{"compound": "Hf3N4", "space_group": "Pnma", "system": "(101) surface, from the bulk band edges", "method": "ML-hybrid DFT (HSE06)", "ionization potential [eV]": 5.27}
{"compound": "La2O2(SiN2)", "space_group": "P63/mmc", "system": "(0001) face, from the bulk band edges", "method": "ML-hybrid DFT (HSE06)", "ionization potential [eV]": 4.72}
{"compound": "AgCoVO4", "space_group": "P-1", "system": "(100) face, from the bulk band edges", "method": "ML-r2SCAN+U", "ionization potential [eV]": 6.44}
{"compound": "KIrCl6", "space_group": "R-3", "system": "(0001) surface, from the bulk band edges", "method": "ML-hybrid DFT (HSE06)", "ionization potential [eV]": 7.51}
{"compound": "Zn3GaN3", "space_group": "Cmc21", "system": "(110) surface, from the bulk band edges", "method": "ML-DFT (r2SCAN)", "ionization potential [eV]": 4.91}
{"compound": "ZnRuTaO6", "space_group": "P42nm", "system": "(110) face, from the bulk band edges", "method": "ML-DFT (r2SCAN)", "ionization potential [eV]": 7.10}
{"compound": "Sr4AsNSe", "space_group": "I4mm", "system": "(116) face, from the bulk band edges", "method": "ML-DFT (r2SCAN)", "ionization potential [eV]": 2.50}
{"compound": "TmSc3O6", "space_group": "P21/m", "system": "(001) face, from the bulk band edges", "method": "ML-r2SCAN+U", "remark": "4f levels left out", "ionization potential [eV]": 5.90}